Estimates for ideal, clean interfaces

{"formula": "P-4m2 InGaAs2(100) [zincblende (110)] on R-3m CdCN2(01-12)", "xc": "estimated r2SCAN+rVV10", "work of separation (WoS) [J m-2]": 0.5}